| Formula | Symmetry | Method | Predicted band gap [eV] |
|---|---|---|---|
| CuAuGeSe$_3$ | Pca2$_1$ | ML-DFT-HSE06 | 1.25 |
| C$_{18}$K$_{14}$ClNO$_3$ | P2$_1$ | ML-DFT-HSE06 | 3.12 |
| Sr$_6$Ti$_2$In$_5$Ga$_{15}$O$_{40}$ | P-1 | ML-DFT-HSE06 | 4.47 |
| Sr2TlPuO6 | I4/m | ML-DFT-HSE06 | 2.63 |